Learned estimates of DFT results for possibly hypothetical materials:

NiSb2 on 6H-SiC(000-1) | ML-r²SCAN | specific interface energy γi 1.5 J m-2
GdSi on Ge(111) | ML-r²SCAN | specific interface energy γi -0.1 J m-2
Nb3Os contact to ZnS(110) | ML-r²SCAN | specific interface energy γi 0.8 J m-2
ScNi2Ga contact to α-Ga2O3(11-20) | ML-r²SCAN | specific interface energy γi -2.5 J m-2
PdIn contact to InAs(100) | ML-r²SCAN | specific interface energy γi 0.8 J m-2
Pd3Sn on SiGe(110) | ML-r²SCAN | specific interface energy γi 0.1 J m-2
PtIn2 contact to β-Ga2O3(001) | ML-r²SCAN | specific interface energy γi 1.5 J m-2
NbGe2 contact to β-Ga2O3(001) | ML-r²SCAN | specific interface energy γi 1.5 J m-2
VRh contact to GaAs(100) | ML-r²SCAN | specific interface energy γi 0.5 J m-2
Fe contact to AlAs(110) | ML-r²SCAN | specific interface energy γi 3.7 J m-2
Sc5Si3 contact to Si(111), with Ga segregation | ML-r²SCAN | specific interface energy γi 0.6 J m-2
V3Si on ZnTe(110) | ML-r²SCAN | specific interface energy γi 1.3 J m-2